Approximate values from a learned model.

[ML-HSE06 + SOC] MgSe₁₋ₓTeₓ (x = 0.0625)/GaAs₁₋ₓPₓ (x = 0.4375) interface on a (110) Si substrate (remark: this method failed a lab check): hole barrier from the first layer into the second = -1.14 eV